Machine-learning estimates, not calculations

* orthorhombic YF₃, Se hopping between interstitial positions, +6 charge state: estimated DFT-HSE06 migration barrier 2.51 eV
* orthorhombic NiSi, vacancy-assisted diffusion of substitutional Cl on Ni sites: ML-predicted DFT-r2SCAN migration barrier 2.16 eV
* wurtzite AlN, O-Fe pair (Oᵢ–Feᵢ): ML-predicted DFT-HSE06 (remark: shallow levels aren't counted) transition level above valence band (-1/-2) 4.67 eV
* rocksalt MgO, Ge-Fe pair (Ge(Mg)–Fe(Mg)): estimated DFT-HSE06 binding energy (positive if they attract) (between neutral defects) 0.42 eV
* monoclinic HfO2 (space group P21/c), In on Hf's site next to a vacancy of Hf: ML-DFT-HSE06 binding energy (positive if they attract) (In_Hf(0) + v_Hf(+1) → In_Hf–v_Hf(+1)) 0.71 eV
* hafnium zirconium oxide HfZrO₄ (space group Pc), S-Al pair (S(O)–Al(Hf)), modeled as an ordered alloy: estimated DFT-HSE06 binding energy (positive if they attract) (Al_Hf(-1) + S_O(+2) → Al_Hf–S_O(+1)) 1.79 eV
* hexagonal GeO₂, vacancy-Sn pair (Va(O)–Sn(Ge)): ML-DFT-HSE06 binding energy (positive if they attract) (Sn_Ge(0) + v_O(+2) → Sn_Ge–v_O(+2)) 0.28 eV
* low quartz (SiO₂), Li-B pair (Li(Si)–B(Si)): ML-predicted DFT-HSE06 binding energy (positive if they attract) (B_Si(-1) + Li_Si(-1) → B_Si–Li_Si(-2)) 0.43 eV
* corundum Al₂O₃, Au hopping between interstitial positions, +2 charge state: estimated DFT-HSE06 migration barrier 1.96 eV
* monoclinic ZrO2 (space group P21/c), Be on Zr's site next to interstitial Na: ML-predicted DFT-HSE06 binding energy (positive if they attract) (Be_Zr(0) + Na_i(+1) → Be_Zr–Na_i(+1)) 1.13 eV
* wurtzite BeO (space group P63mc), Li on Be's site next to Nb on Be's site: surrogate DFT-HSE06 (remark: shallow levels aren't counted) transition level above valence band (+2/+1) 3.11 eV
* tetragonal SrTiO₃ (space group I4/mcm), Ge-Be pair (Ge(Ti)–Be(Ti)): surrogate DFT-HSE06 (remark: shallow levels aren't counted) transition level above valence band (0/-2) 0.92 eV
* zincblende SiGe (space group F4̄3m), K-P pair (Kᵢ–P(Si)), modeled as an ordered alloy: ML-predicted DFT-HSE06 (remark: shallow levels aren't counted) transition level above valence band (+2/0) 0.84 eV
* hexagonal GaN, H-Mg pair (Hᵢ–Mg(Ga)): surrogate DFT-HSE06 binding energy (positive if they attract) (Mg_Ga(-1) + H_i(+1) → Mg_Ga–H_i(0)) 1.12 eV
* zincblende GaAs, O hopping between interstitial positions, neutral: estimated DFT-r2SCAN migration barrier 1.91 eV
* 4H-SiC, O-Sc pair (Oᵢ–Sc(Si)): ML-predicted DFT-HSE06 binding energy (positive if they attract) (Sc_Si(-1) + O_i(0) → Sc_Si–O_i(-1)) 0.73 eV
* 2H-MoS₂ (space group P6₃/mmc), P-O pair (P(Mo)–O(S)): surrogate DFT-HSE06 (remark: shallow levels aren't counted) transition level above valence band (0/-1) 0.24 eV
* β-Ga₂O₃ (space group C2/m), Ga-Y pair (Gaᵢ–Y(Ga)): ML-estimated DFT-HSE06 binding energy (positive if they attract) (between neutral defects) 0.23 eV
* alpha-SnO, Cr-P pair (Crᵢ–P(Sn)): ML-estimated DFT-HSE06 binding energy (positive if they attract) (P_Sn(+1) + Cr_i(+1) → P_Sn–Cr_i(+2)) 1.3 eV
* ZrSiO4 (space group I41/amd), Ta on Zr's site next to Ti on Zr's site: estimated DFT-HSE06 (remark: shallow levels aren't counted) transition level above valence band (-1/-2) 5.97 eV
* CuAu-type InGaAs₂, Fe-Zr pair (Feᵢ–Zr(Ga)), modeled as an ordered alloy: estimated DFT-HSE06 (remark: shallow levels aren't counted) transition level above valence band (+2/+1) 0.27 eV
* sphalerite ZnSe, Zr-Al pair (Zr(Zn)–Al(Zn)): estimated DFT-HSE06 binding energy (positive if they attract) (Fermi level at mid-gap) -0.61 eV
* bixbyite Sc₂O₃, Nb hopping between interstitial positions, +2 charge state: ML-estimated DFT-r2SCAN migration barrier 2.33 eV
* Si2N2O (space group Cmc21), Ge on Si's site next to Mn on Si's site: surrogate DFT-HSE06 binding energy (positive if they attract) (between neutral defects) 0.09 eV